Estimated by a model fitted to DFT

{"formula": "P4̄m2 InGaP₂(100) [zincblende (110)]/Fd3̄m ZnAl₂S₄(110) junction", "xc": "surrogate r2SCAN+rVV10", "interfacial work of separation [J m-2]": 0.65}
{"formula": "I4/mcm CuAl2(110) on Cmc21 Mg2PN3(100)", "xc": "surrogate r2SCAN+rVV10", "remark": "this method failed a lab check: work of separation", "interfacial work of separation [J m-2]": 1.7}
{"formula": "Pm3̄m Ti₃AlN(111)/Pm3̄m PdCu₃(111) junction", "xc": "surrogate r2SCAN+rVV10", "interfacial work of separation [J m-2]": 3.87}
{"formula": "Im3̄m W(110)/Fm3̄m Rb₂Se(110) junction", "xc": "surrogate r2SCAN+rVV10", "remark": "this method failed a lab check: work of separation", "interfacial work of separation [J m-2]": 1.06}
{"formula": "I4/m Ta₄N₅(001)/Fm3̄m MgO(100) junction", "xc": "surrogate r2SCAN+rVV10", "remark": "this method failed a lab check: work of separation", "interfacial work of separation [J m-2]": 0.84}
{"formula": "Fm3̄m Co₂MnGa(110)/Pnma Ir₂Si(100) junction", "xc": "surrogate r2SCAN+rVV10", "interfacial work of separation [J m-2]": 4.11}
{"formula": "Fd3̄m LaRu₂(100)/Pm3̄m Ni₃Si(100) junction", "xc": "surrogate r2SCAN+rVV10", "interfacial work of separation [J m-2]": 3.82}
{"formula": "P42/mnm RuO2(100) on I4/mcm Ir3Si(101)", "xc": "surrogate r2SCAN+rVV10", "interfacial work of separation [J m-2]": 2.38}
{"formula": "Pnma Pt3Ge2(001) on Pm-3n Nb3Pt(111)", "xc": "surrogate r2SCAN+rVV10", "interfacial work of separation [J m-2]": 3.85}
{"formula": "I4/mmm NbGa₃(001)/Fm3̄m Al(100) junction", "xc": "surrogate r2SCAN+rVV10", "interfacial work of separation [J m-2]": 2.79}
{"formula": "P42/mnm Ti2N(110) on P63/mmc V2AlC(0001)", "xc": "surrogate r2SCAN+rVV10", "interfacial work of separation [J m-2]": 3.91}
{"formula": "Pm-3m BaSnO3(110) on Cmcm TlI(111)", "xc": "surrogate r2SCAN+rVV10", "interfacial work of separation [J m-2]": 0.6}
{"formula": "C2/m Nb₂Se(001)/Fm3̄m CaF₂(111) junction", "xc": "surrogate r2SCAN+rVV10", "remark": "this method failed a lab check: work of separation", "interfacial work of separation [J m-2]": 0.57}
{"formula": "Pm3̄m CoGa(110)/Pmc2₁ AlInN₂(100) [wurtzite (11-20)] junction", "xc": "surrogate r2SCAN+rVV10", "remark": "this method failed a lab check: work of separation", "interfacial work of separation [J m-2]": 1.72}
{"formula": "R3m Ga₃PO₇(112̄0)/Fm3̄m KBr(100) junction", "xc": "surrogate r2SCAN+rVV10", "interfacial work of separation [J m-2]": 1.13}
{"formula": "Pca2₁ ZrO₂(210)/Pca2₁ HfO₂(210) junction", "xc": "surrogate r2SCAN+rVV10", "interfacial work of separation [J m-2]": 2.37}
{"formula": "Fm3̄m Ag(110)/P6₃/mmc MnTe(0001) junction", "xc": "surrogate r2SCAN+rVV10", "remark": "this method failed a lab check: work of separation", "interfacial work of separation [J m-2]": 0.93}
{"formula": "Fm3̄m TiN(100)/Cmcm ScSi(010) junction", "xc": "surrogate r2SCAN+rVV10", "interfacial work of separation [J m-2]": 1.51}
{"formula": "F4̄3m BAs(111)B/Pnnm FeAs₂(010) junction", "xc": "surrogate r2SCAN+rVV10", "interfacial work of separation [J m-2]": 1.33}
{"formula": "Fm3̄m TiC(100)/I4̄2d AgGaSe₂(101) junction", "xc": "surrogate r2SCAN+rVV10", "remark": "this method failed a lab check: work of separation", "interfacial work of separation [J m-2]": 0.92}
{"formula": "Pnma YF₃(010)/Pnnm CaCl₂(100) junction", "xc": "surrogate r2SCAN+rVV10", "interfacial work of separation [J m-2]": 0.56}
{"formula": "Pnma MoGe₂(001)/Cmcm Fe₃Al₂Si₄(010) junction", "xc": "surrogate r2SCAN+rVV10", "interfacial work of separation [J m-2]": 3.19}
{"formula": "I4̄2m Zr₃GeO₈(101)/Immm RbO(011) junction", "xc": "surrogate r2SCAN+rVV10", "interfacial work of separation [J m-2]": 1.29}
{"formula": "Fm3̄m TaC(100)/Fm3̄m MgSe(100) junction", "xc": "surrogate r2SCAN+rVV10", "remark": "this method failed a lab check: work of separation", "interfacial work of separation [J m-2]": 0.64}
{"formula": "Pm-3m NbIr3(100) on Pm-3m HoTl(111)", "xc": "surrogate r2SCAN+rVV10", "interfacial work of separation [J m-2]": 4.05}
{"formula": "P-3c1 Mg4Nb2O9(0001) on P-3m1 Ag2BaS2(0001)", "xc": "surrogate r2SCAN+rVV10", "interfacial work of separation [J m-2]": 0.94}
{"formula": "I4/mmm WSi₂(001)/Fm3̄m KCl(100) junction", "xc": "surrogate r2SCAN+rVV10", "remark": "this method failed a lab check: work of separation", "interfacial work of separation [J m-2]": 0.28}
{"formula": "Fm3̄m LuS(100)/I4̄m2 KGa₃(112) junction", "xc": "surrogate r2SCAN+rVV10", "remark": "this method failed a lab check: work of separation", "interfacial work of separation [J m-2]": 1.15}
{"formula": "Fm3̄m Al(110)/Ia3̄ La₂O₃(110) junction", "xc": "surrogate r2SCAN+rVV10", "remark": "this method failed a lab check: work of separation", "interfacial work of separation [J m-2]": 1.58}
{"formula": "P4/nmm BiOF(001)/Pm3̄m BaZrO₃(100) junction", "xc": "surrogate r2SCAN+rVV10", "interfacial work of separation [J m-2]": 0.86}
{"formula": "K(110) on TiSi-ended Ti5Si3(10−11) (Mn5Si3 structure)", "xc": "surrogate r2SCAN+rVV10", "remark": "this method has passed no lab check, and failed one on pairs that react", "interfacial work of separation [J m-2]": 0.94}
{"formula": "Sr(111) in contact with Co-terminated CoSi(111)", "xc": "surrogate r2SCAN+rVV10", "remark": "this method has passed no lab check, and failed one on pairs that react", "interfacial work of separation [J m-2]": 2.17}